Throughout this document, values are a machine-learned model's estimates of what the named functional would produce, not calculations or measurements. Some random noise has been added.

For the CuAu (101)/Cu2O (111) (cuprite type) stack with 1.1e15 atoms/cm² of Cl between the layers (remark: not checked against measurements), ML-r²SCAN gives the separation energy per unit area (after relaxation, impurity kept on the side that minimizes the energy) as 0.9 J/m^2.
The ML-r²SCAN number for the energy of segregation (dopant at the optimal interface site minus dopant in the semiconductor) of the Al_Si substitutional defect placed at the V3Ge-on-Si (110) interface (remark: an idealized interface) is about -1.6 eV.
The ML-HSE prediction for the association energy for neutral pair from neutral constituents (positive if bound) of a defect pair of C incorporated on the Si sublattice and Ca incorporated on the Si sublattice in zinc-blende Si0.5Ge0.5 (chemically ordered alloy) is 0.4 eV.
The ML-r²SCAN result for the relaxed adhesion energy (work per area to split the interface, minimized over which surface keeps the impurity) of Ga (010) deposited over 10.4 atoms/nm² of O on CoSi (001) (FeSi type) (remark: not checked against measurements) is 1.2 J/m^2.
Within the ML-r²SCAN approximation, the interface segregation energy (lowest-energy interface site minus semiconductor bulk site) for an interstitial Cr atom at the Si (001) face beneath a layer of amorphous Zr0.6Tm0.4O1.54N0.17 (remark: an idealized interface; a learned potential made the glass) takes the value -4.7 eV.
Applied to the Se3InV complex in α-germanium (remark: all defects neutral), ML-HSE gives the cumulative binding energy as 7.1 eV.
System: the Fe_i defect sitting between the amorphous Ca0.8Ge0.2O1.2 film and the SiGe (001) surface (remark: an idealized interface; a learned potential made the glass); functional: ML-r²SCAN; best-site segregation energy (interface minus semiconductor interior): about -0.4 eV.
At the ML-r²SCAN level, the work of separation for Pd (111) on HfO2 (210) (polar orthorhombic hafnia structure) with 7.9e14 atoms/cm² of N trapped beneath the film (remark: not checked against measurements) is 0.0 J/m^2.
With ML-r²SCAN, the relaxed adhesion energy (work per area to split the interface, minimized over which surface keeps the impurity) for an overlayer of Cr (110) on MgO (110) (rock salt type) with 8.0 atoms/nm² of H at the buried interface (remark: not checked against measurements) is about 1.60 J/m^2.
The dopant segregation energy (positive if the dopant prefers the semiconductor interior to every interface site) for B substituting for Si in the interfacial region of Rh (fcc)/Si (001) (remark: an idealized interface), according to ML-r²SCAN, is about -1.0 eV.
